Estimated by a model fitted to DFT

compound & method & remark & work of separation [J/m²] \\
\hline
SnSe$_2$ (0001) (P$\bar{3}$m1) with a TmIn$_3$ (111) (Pm$\bar{3}$m) overlayer & surrogate r2SCAN+rVV10 & this method failed a lab check: work of separation & 1.14 \\
Fm-3m ScSe(100) on P-31m Ta2N(0001) & surrogate r2SCAN+rVV10 & - & 2.43 \\
W (110) on a Mo$_5$Si$_3$ (101) substrate & surrogate r2SCAN+rVV10 & this method has passed no lab check, and failed one on pairs that react & 4.99 \\
Pm-3m ScAl3(100) on Pm-3m BaSnO3(100) & surrogate r2SCAN+rVV10 & this method failed a lab check: work of separation & 2.86 \\
Sb$_2$S$_3$ (100) (Pnma) with a NbPd$_3$ (101) (I4/mmm) overlayer & surrogate r2SCAN+rVV10 & this method failed a lab check: work of separation & 3.02 \\
Ga$_2$O$_3$ (01$\bar{1}$2) (R$\bar{3}$c) with a FeSn (20$\bar{2}$1) (P6/mmm) overlayer & surrogate r2SCAN+rVV10 & this method failed a lab check: work of separation & 1.26 \\
DyH$_2$ (111) (Fm$\bar{3}$m) with a CrB$_4$ (001) (Pnnm) overlayer & surrogate r2SCAN+rVV10 & - & 2.72 \\
CaF$_2$ (110) (Fm$\bar{3}$m) with a ZrRh$_3$ (100) (Pm$\bar{3}$m) overlayer & surrogate r2SCAN+rVV10 & this method failed a lab check: work of separation & 0.93 \\
Al$_5$C$_3$N (0001) (P6$_3$/mmc) with a VH$_2$ (110) (Fm$\bar{3}$m) overlayer & surrogate r2SCAN+rVV10 & this method failed a lab check: work of separation & 1.96 \\
ScAlN$_2$ (110) (Pmc2$_1$) [wurtzite (10-10)] with a SrTe (100) (Fm$\bar{3}$m) overlayer & surrogate r2SCAN+rVV10 & - & 1.4 \\
Ag (110) (Fm$\bar{3}$m) with a LaRh (001) (Cmcm) overlayer & surrogate r2SCAN+rVV10 & - & 2.05 \\
LaRh$_2$ (110) (Fd$\bar{3}$m) with a ZrB$_{12}$ (110) (Fm$\bar{3}$m) overlayer & surrogate r2SCAN+rVV10 & - & 4.18 \\
SrCu$_2$O$_2$ (100) (I4$_1$/amd) with a HgIn (01$\bar{1}$2) (R$\bar{3}$m) overlayer & surrogate r2SCAN+rVV10 & this method failed a lab check: work of separation & 1.03 \\
Fm-3m ZrN(100) on I4/mmm Ca4P2O(001) & surrogate r2SCAN+rVV10 & this method failed a lab check: work of separation & 0.91 \\
VH$_2$ (111) (Fm$\bar{3}$m) with a Li (110) (Im$\bar{3}$m) overlayer & surrogate r2SCAN+rVV10 & - & 1.45 \\
Cmcm HfGe2(001) on Pnma GaO2H(100) & surrogate r2SCAN+rVV10 & this method failed a lab check: work of separation & 0.72 \\
Pm-3m Cu3Au(111) on I4/mmm In(101) & surrogate r2SCAN+rVV10 & - & 1.84 \\
Ni (110) (Fm$\bar{3}$m) with a NiAs (10$\bar{1}$0) (P6$_3$/mmc) overlayer & surrogate r2SCAN+rVV10 & - & 3.58 \\
Pm-3m TbMg(111) on P63/mmc Be(0001) & surrogate r2SCAN+rVV10 & - & 2.28 \\
TiS$_3$ (001) (P2$_1$/m) with a Ba$_3$In$_2$O$_6$ (001) (I4/mmm) overlayer & surrogate r2SCAN+rVV10 & - & 0.38 \\
GaN (10$\bar{1}$0) (P6$_3$mc) with a CsCuO (100) (Cmcm) overlayer & surrogate r2SCAN+rVV10 & - & 0.98 \\
Co$_2$FeGa (111) (Fm$\bar{3}$m) with a ThRh$_3$ (100) (Pm$\bar{3}$m) overlayer & surrogate r2SCAN+rVV10 & - & 5.23 \\
P-421c Pd4S(100) on P3121 AlPO4(10-10) & surrogate r2SCAN+rVV10 & this method failed a lab check: work of separation & 0.98 \\
GeSe (001) (Pnma) with a TiSi$_2$ (010) (Cmcm) overlayer & surrogate r2SCAN+rVV10 & this method failed a lab check: work of separation & 1.65 \\